Learned estimates of DFT results for real and hypothetical materials (not calculations)

| crystal | symmetry | theory | electron effective mass [m_e] |
|---|---|---|---|
| Zn₃Ge₂Se₄S₃ | P4̄m2, No. 115 | ML-r2SCAN meta-GGA | 0.208 |
| AgVF5 | C2/c | ML-r²SCAN+U | 9.7 |
| SnAl₂MgSe₆ | R3, No. 146 | ML-r2SCAN meta-GGA | 0.33 |
| Cs5TlCl6 | C2/m | ML-r²SCAN+rVV10 | 1.15 |